Machine-learning estimates for possibly hypothetical materials (not simulated directly).

According to ML-r2SCAN meta-GGA, an AlCCrV(10-11) slab in No. 187 has a work function of 4.2 eV. According to ML-r2SCAN meta-GGA, a Si2Zr(11-21) slab in No. 181 has a work function of 4.0 eV. According to ML-r2SCAN meta-GGA, a RbSi6(111) slab in No. 221 has a work function of 3.6 eV. At the ML-r2SCAN meta-GGA level, the (021) surface of Y3CBi in Cmcm shows a work function of 3.1 eV. At the ML-r2SCAN+rVV10 level, a B2Ge2OsRh6Sc2(110) slab in No. 221 shows a work function of 4.3 eV. According to ML-DFT (PBEsol), a Ba3Ge2N2(100) slab in No. 11 has a work function of 2.6 eV. At the ML-r2SCAN meta-GGA level, the (310) surface of Nd4Mg7Ge6 in C2/m shows a work function of 3.6 eV. At the ML-r2SCAN meta-GGA level, a Ca2O3Zr(100) slab in No. 71 shows a work function of 2.8 eV.